Machine-learning estimates, not calculations

With estimated HSE06, we obtain for one Li atom in an interstitial position and one Ag atom in place of a host Si atom side by side in silicon a fixed-charge binding energy (q = +1) of 0.42 eV.
Calculations on the As_Si-Na_C complex in 4H-SiC with ML-HSE06 yield a binding energy (positive if they attract) (As_Si(+1) + Na_C(0) → As_Si–Na_C(+1)) of 1.19 eV.
Calculations on interstitial Cu next to interstitial vanadium (V, which isn't a vacancy) in rutile GeO2 (P42/mnm) with ML-HSE06 yield an E_bind (> 0 is attractive) for Cu_i (q = +1) + vanadium_i (q = +1) -> (Cu_i-vanadium_i) (q = +2) of 0.48 eV.
With surrogate HSE06, we obtain for a nearest-neighbor pair of Zr substituting for O and substitutional Hf on the Zr sublattice in monoclinic ZrO2 (P21/c) a binding energy, neutral complex from neutral partners of 0.2 eV.